Machine-learning estimates, not calculations

| compound | symmetry | case | method | result |
|---|---|---|---|---|
| baddeleyite (ZrO2) | - | interstitial Mn atom and a single F interstitial on neighbouring sites | ML-predicted HSE06 | stabilization energy of the pair in F_i(0) + Mn_i(+4) → F_i–Mn_i(+4) 0.23 eV |
| bulk hexagonal BN | - | complex of Mg at a site normally held by B and C at a site normally held by N at nearest-neighbour separation | ML-HSE06 | binding energy for C_N(0) + Mg_B(-1) → C_N–Mg_B(-1) 0.2 eV |
| β-SiC | - | nearest-neighbor pair of W substituting for Si and Te substituting for C | ML-estimated HSE06 | binding energy (positive if they attract) (between neutral defects) 0.93 eV |
| monoclinic HfO2 | P21/c | complex of I on the O site and a P_O substitution | surrogate HSE06 | charge-conserving binding energy for I_O(+1) + P_O(+1) → I_O–P_O(+2) 1.27 eV |
| silicon | - | Mn_i-Mn_i pair | ML-estimated HSE06 | pair binding energy (Mn_i(0) + Mn_i(0) → Mn_i–Mn_i(0)) 1.13 eV |
| alpha-quartz GeO2 | P3121 | complex of a F atom occupying an O site and Ta substituting for Ge | surrogate HSE06 | defect-pair binding energy for F_O(+1) + Ta_Ge(+1) → F_O–Ta_Ge(+2) -0.5 eV |
| α-Al2O3 | - | Ti_Al substitution paired with interstitial Ni | surrogate HSE06 | complex binding energy with E_F at the valence band's top -1.48 eV |
| wurtzite AlN | P63mc | Hf on Al's site next to Na on Al's site | estimated HSE06 | binding energy (attraction positive) for Hf_Al(+1) + Na_Al(-1) → Hf_Al–Na_Al(0) 0.8 eV |